Rough figures, taken from calculations and perturbed at random

According to approximate HSE06 hybrid DFT, a Sn–Te defect pair (Sn_Si–Te_Si) in diamond cubic Si has a binding energy (positive if they attract) (Sn_Si(0) + Te_Si(+1) → Sn_Si–Te_Si(+1)) of 0.19 eV.
According to approximate HSE06 hybrid DFT, an Y–Zr defect pair (Y_Al–Zr_Al) in corundum (Al2O3) (remark: some electrons of Y_Al–Zr_Al(-3) may be the host's own) has a binding energy (positive if they attract) (Fermi level at the conduction band's bottom) of 0.69 eV.